Values estimated by a neural network for known or invented materials (not simulated directly):

[ML-HSEsol] Rb10Hg5Ge5Te8Se12 (space group Fmm2, No. 42): estimated band-gap energy = 1.78 eV
[ML-HSE06 hybrid DFT] Ag2VO2(AsO4) (space group C2/m, No. 12): estimated band-gap energy = 3.20 eV